AlAs/ZnMgSe (Zn content 87.5%) heterojunction (substrate: InP(001))
functional: ML-HSE06 + spin-orbit coupling
remark: this method failed a lab check
conduction band discontinuity ΔEc (positive if higher in the second layer): -0.1 eV

Al0.6875Ga0.3125As0.375Sb0.625/In0.125Al0.6875Ga0.1875Sb heterojunction (substrate: Al0.875Ga0.125As(001))
functional: ML-HSE06 + spin-orbit coupling
remark: this method failed a lab check
conduction band discontinuity ΔEc (positive if higher in the second layer): -0.2 eV